Machine-learning estimates, not calculations

crystal; theory; remark; work of separation [J/m²]
tetragonal tungsten disilicide (101) grown on rhombohedral lithium cobalt oxide (0001); estimated r2SCAN+rVV10; this method failed a lab check: work of separation; 0.82
fcc silver (110) grown on tetragonal actinium oxychloride (001); estimated r2SCAN+rVV10; this method failed a lab check: work of separation; 0.5